ML-r2SCAN with HSE06's shift gives amorphous Mg29Sb71 (at.%) (remark: a learned potential made the glass; this method failed a lab check) a predicted E_g (Tauc) of 0.87 eV. ML-r2SCAN with HSE06's shift predicts that amorphous Ge23Te57Se20 (at.%) (remark: a learned potential made the glass; this method failed a lab check) has a predicted E_g (Tauc) of 0.78 eV. ML-r2SCAN with HSE06's shift predicts that tin gallium zinc oxide glass (Sn0.67Ga0.28Zn0.05O1.81) (remark: a learned potential made the glass; this method failed a lab check) has a predicted E_g (Tauc) of 2.35 eV. ML-r2SCAN with HSE06's shift gives amorphous (Bi2O3)0.57(P2O5)0.32(Na2O)0.11 (remark: a learned potential made the glass; this method failed a lab check) a predicted E_g (Tauc) of 3.92 eV.